{"compound": "SrBiCuS3", "space_group": "Pnma", "method": "ML-DFT (r2SCAN)", "formation enthalpy [eV per atom]": -1.07}
{"compound": "Cs6 In14 Mg6 Sn3 Tl6", "space_group": "No. 156", "method": "ML-r2SCAN+rVV10", "B_0 [GPa]": 27.5}